Na3VO4 in Pnma; ML-r²SCAN; average linear thermal expansivity at T = 300 K 21.5 ×10⁻⁶ K⁻¹
Ta3Pd12Zn in P4_2/m; ML-r²SCAN; estimated energy band gap 0.00 eV
ZnMgSe (Zn content 81.25%)/ZnSeTe (Te content 12.5%) (substrate: GaAs(001)); ML-HSE06 + SOC (remark: this method failed a lab check); conduction band offset Ec(second layer) − Ec(first layer) 0.00 eV
Fm-3m HfC(100) on P4/mbm RbAlF4(100), fit 2; ML-r2SCAN+rVV10 with HSE06 band edges (remark: this method failed a lab check); Schottky barrier height for electrons 2.79 eV